Machine-learning estimates, not calculations

Crystal; Method; Remark; Result
P63/mmc Hf2S(0001) on Fm-3m LaTe(100); ML-predicted r2SCAN+rVV10; -; interface separation energy 1.88 J/m2
YZn (100) [Pm-3m]/Sr2NI (0001) [R-3m]; ML-predicted r2SCAN+rVV10; this method failed a lab check: work of separation; interface separation energy 0.57 J/m2
P42/mnm ZnSb2O6(100) on P213 RuSi(100); ML-predicted r2SCAN+rVV10; -; interface separation energy 2.75 J/m2
Sb (0001) in contact with La-terminated X1 oxyorthosilicate-type La2SiO5 (010); ML-predicted r2SCAN+rVV10; this method failed a lab check: a work of adhesion's change between two substrates; work of interfacial separation per unit area 0.41 J/m2